the junction between Hg0.5Zn0.5Te and Cd0.875Mg0.125Se grown on MgTe(001) was studied in ML-HSE06+SOC (remark: this method failed a lab check), where its valence band offset of Hg0.5Zn0.5Te with respect to Cd0.875Mg0.125Se equals 0.87 eV.
the junction between Hg0.625Zn0.375S and Si0.21875Ge0.71875Sn0.0625 grown on Ge(001) was studied in ML-HSE06+SOC (remark: this method failed a lab check), where its valence band offset of Hg0.625Zn0.375S with respect to Si0.21875Ge0.71875Sn0.0625 equals -1.20 eV.
Within ML-HSE06+SOC, the junction between In0.125Al0.1875Ga0.6875N and Al0.3125Ga0.6875N grown on Mg0.1875Zn0.8125O(10−10) (remark: this method failed a lab check) is found to have a valence band offset of In0.125Al0.1875Ga0.6875N with respect to Al0.3125Ga0.6875N of 0.11 eV.
Within ML-HSE06+SOC, the junction between AlAs0.0625Sb0.9375 and In0.9375Ga0.0625P0.625Sb0.375 grown on GaSb(110) (remark: this method failed a lab check) is found to have a valence band offset of AlAs0.0625Sb0.9375 with respect to In0.9375Ga0.0625P0.625Sb0.375 of 0.01 eV.
the junction between Si0.28125Ge0.6875Sn0.03125 and Si0.46875Ge0.53125 grown on Si0.75Ge0.25(001) was studied in ML-HSE06+SOC (remark: this method failed a lab check), where its valence band offset of Si0.28125Ge0.6875Sn0.03125 with respect to Si0.46875Ge0.53125 equals 0.29 eV.
Within ML-HSE06+SOC, the junction between GaSb and GaAs0.3125Sb0.6875 grown on GaSb(110) (remark: this method failed a lab check) is found to have a valence band offset of GaSb with respect to GaAs0.3125Sb0.6875 of 0.07 eV.
Within ML-HSE06+SOC, the junction between In0.0625Al0.875Ga0.0625As and Al0.375Ga0.625As0.75P0.25 grown on GaAs(110) (remark: this method failed a lab check) is found to have a valence band offset of In0.0625Al0.875Ga0.0625As with respect to Al0.375Ga0.625As0.75P0.25 of -0.16 eV.
Within ML-HSE06+SOC, the junction between GaN and In0.0625Ga0.9375N grown on In0.0625Al0.9375N(0001) (remark: this method failed a lab check) is found to have a valence band offset of GaN with respect to In0.0625Ga0.9375N of -0.11 eV.
ZnTe/CdS0.625Te0.375 on Zn0.375Cd0.625Se(001) was studied in ML-HSE06+SOC (remark: this method failed a lab check), where its valence band offset of ZnTe with respect to CdS0.625Te0.375 equals 0.51 eV.
the junction between Al0.125Ga0.875P and Al0.375Ga0.625P grown on Al0.1875Ga0.8125P(001) was studied in ML-HSE06+SOC (remark: this method failed a lab check), where its valence band offset of Al0.125Ga0.875P with respect to Al0.375Ga0.625P equals 0.15 eV.
Within ML-HSE06+SOC, the junction between Ge and GaAs0.8125P0.125Sb0.0625 grown on Si(110) (remark: this method failed a lab check) is found to have a valence band offset of Ge with respect to GaAs0.8125P0.125Sb0.0625 of 0.54 eV.
Within ML-HSE06+SOC, the junction between AlAs and In0.5625Al0.4375As grown on InP(001) (remark: this method failed a lab check) is found to have a valence band offset of AlAs with respect to In0.5625Al0.4375As of -0.16 eV.
Within ML-HSE06+SOC, the junction between MgS0.4375Se0.4375Te0.125 and Hg0.0625Cd0.9375Se grown on AlAs0.25Sb0.75(001) (remark: this method failed a lab check) is found to have a valence band offset of MgS0.4375Se0.4375Te0.125 with respect to Hg0.0625Cd0.9375Se of -0.46 eV.
In0.25Ga0.75As0.4375P0.5625/Al0.1875Ga0.8125As on GaAs(001) was studied in ML-HSE06+SOC (remark: this method failed a lab check), where its valence band offset of In0.25Ga0.75As0.4375P0.5625 with respect to Al0.1875Ga0.8125As equals -0.11 eV.
the junction between GaAs0.9375P0.0625 and Ge0.90625Sn0.09375 grown on Ge(110) was studied in ML-HSE06+SOC (remark: this method failed a lab check), where its valence band offset of GaAs0.9375P0.0625 with respect to Ge0.90625Sn0.09375 equals -0.83 eV.
Within ML-HSE06+SOC, the junction between ZnS0.1875Te0.8125 and In0.0625Al0.9375Sb grown on InAs(110) (remark: this method failed a lab check) is found to have a valence band offset of ZnS0.1875Te0.8125 with respect to In0.0625Al0.9375Sb of -0.60 eV.